Surrogate-model predictions

Crystal; Space group; Case; Method; Remark; Result
θ-Al2O3; -; Cl occupying one O site directly beside a single Be atom replacing Al; surrogate HSE06; shallow levels aren't counted; +2/+1 charge-state transition energy above the VBM 0.16 eV
4H-SiC; -; nearest-neighbor pair of a Sn atom occupying a C site and substitutional Be on the C sublattice; ML-HSE06; shallow levels aren't counted; transition level above valence band (+1/0) 0.92 eV
o-HfO2; Pca21; complex of Sc substituting for Hf and a Cr_i interstitial; surrogate HSE06; shallow levels aren't counted; transition level for +3/+2 relative to the VBM 1.51 eV
wurtzite GaN; -; nearest-neighbor pair of Li replacing a Ga atom and Ba replacing a Ga atom; ML-HSE06; shallow levels aren't counted; transition level above valence band (0/-1) 1.3 eV
monoclinic ZrO2; -; Ni_i interstitial beside an aluminum atom occupying a zirconium site; estimated HSE06; shallow levels aren't counted; (0/-1) level measured from the valence band maximum 3.52 eV
monoclinic Ga2O3; -; single W atom replacing Ga and one Si atom in place of a host O atom side by side; estimated HSE06; shallow levels aren't counted; energy of the +7/+6 transition above the valence band top 1.11 eV
wurtzite ZnO; -; Ag on Zn's site next to C on O's site; estimated HSE06; shallow levels aren't counted; thermodynamic charge transition level (+5/+3) from the valence band 0.19 eV
zinc-blende GaAs; F-43m; one Li atom in place of a host Ga atom directly beside Cu on the Ga sublattice; ML-predicted HSE06; shallow levels aren't counted; ε(-3/-4) referenced to the valence band edge 1.3 eV